Estimated by a model fitted to DFT

Compound  Theory  Remark  Ideal work of separation [J m⁻²]
LaCu2(10-10)/CsGeI3(11-20) stack  surrogate r2SCAN+rVV10  this method failed a lab check: work of separation  1.58
Pnma PdGe(011) on I-42d AgGaTe2(101)  surrogate r2SCAN+rVV10  this method failed a lab check: work of separation  0.91